# Approximate values from a learned model for known or invented materials (not simulated directly)

When a (100) slab of Mo₃PtCuN in P2₁3 is calculated with an ML model of the study of adsorption in HSE06 (starting from r²SCAN's structures), the HSE06 adsorption energy of H is -0.9 eV.